Estimated by a model fitted to DFT

When vanadium(110) on wurtzite-type aluminum nitride (10−10) is calculated with ML-r2SCAN+rVV10 (remark: this method failed its lab check), the ideal work of separation is 3.11 J m⁻². We ran ML-r2SCAN+rVV10 on the hexagonal tantalum disilicide (10-11)/bcc lithium(100) interface and found that its ideal work of separation is 2.1 J m⁻². We ran ML-r2SCAN+rVV10 on C2/m Ni3Sn4(20-1) on P6422 TaSi2(10-11) and found that its ideal work of separation is 2.62 J m⁻². We ran ML-r2SCAN+rVV10 on the 1T-PtTe$_2$(0001)/cubic Mo$_3$Ga(110) interface and found that its ideal work of separation is 2.49 J m⁻². When the tetragonal trinickel phosphide (101)/C15 MgCu$_2$(111) interface is calculated with ML-r2SCAN+rVV10, the ideal work of separation is 3.03 J m⁻². When the cubic calcium(100)/fcc platinum(110) interface is calculated with ML-r2SCAN+rVV10, the ideal work of separation is 4.17 J m⁻². We ran ML-r2SCAN+rVV10 on R-3m PtCoO2(0001) on Fm-3m InTe(111) and found that its ideal work of separation is 3.06 J m⁻². When Im-3m Mo(111) on P42/mnm V8N(100) is calculated with ML-r2SCAN+rVV10, the ideal work of separation is 5.13 J m⁻². When the α-Pt$_2$Si(100)/emplectite BiCuS$_2$(001) interface is calculated with ML-r2SCAN+rVV10 (remark: this method failed a lab check: work of separation), the ideal work of separation is 1.35 J m⁻². When R-3m PtCoO2(01-12) on P63/mmc Ti2AlN(10-10) is calculated with ML-r2SCAN+rVV10, the ideal work of separation is 2.31 J m⁻². When rhodium(001) on zircon-type yttrium orthovanadate (110) is calculated with ML-r2SCAN+rVV10 (remark: this method failed a lab check: a work of adhesion's change between two substrates), the ideal work of separation is 1.32 J m⁻². When the hexagonal molybdenum diselenide (0001)/rhombohedral molybdenum disulfide (0001) interface is calculated with ML-r2SCAN+rVV10, the ideal work of separation is 0.39 J m⁻². We ran ML-r2SCAN+rVV10 on the C15 HfMo$_2$(110)/cubic niobium monoxide (110) interface and found that its ideal work of separation is 3.75 J m⁻². When the orthorhombic potassium aurate (001)/chalcopyrite zinc tin antimonide (101) interface is calculated with ML-r2SCAN+rVV10, the ideal work of separation is 0.48 J m⁻². We ran ML-r2SCAN+rVV10 on P3112 V6C5(0001) on R-3m LiPb(10-11) and found that its ideal work of separation is 1.74 J m⁻². When the zinc-blende aluminum antimonide (111)B/zinc-blende zinc telluride (111)B interface is calculated with ML-r2SCAN+rVV10, the ideal work of separation is 0.69 J m⁻². We ran ML-r2SCAN+rVV10 on the fcc aluminum(111)/perovskite lanthanum rhodate (110) interface (remark: this method failed a lab check: work of separation) and found that its ideal work of separation is 3.28 J m⁻². We ran ML-r2SCAN+rVV10 on the fcc platinum(100)/AlB2-type ytterbium disilicide (11-20) interface and found that its ideal work of separation is 4.25 J m⁻². We ran ML-r2SCAN+rVV10 on the fcc platinum(100)/spinel cobalt(II,III) oxide (100) interface (remark: this method failed a lab check: work of separation) and found that its ideal work of separation is 2.53 J m⁻². When the orthorhombic ruthenium diboride (100)/orthorhombic yttrium monosilicide (001) interface is calculated with ML-r2SCAN+rVV10, the ideal work of separation is 2.54 J m⁻². When the hexagonal titanium monoselenide (10-10)/body-centered tetragonal indium(001) interface is calculated with ML-r2SCAN+rVV10, the ideal work of separation is 0.92 J m⁻². When Pnma SrY2O4(001) on F-43m CuI(110) is calculated with ML-r2SCAN+rVV10, the ideal work of separation is 0.54 J m⁻². When the cubic MgAu(110)/cubic scandium dodecaboride (110) interface is calculated with ML-r2SCAN+rVV10, the ideal work of separation is 2.35 J m⁻². We ran ML-r2SCAN+rVV10 on P42/nmc Nb4O5(201) on P63mc ZnO(0001)A (remark: this method failed a lab check: work of separation) and found that its ideal work of separation is 2.73 J m⁻².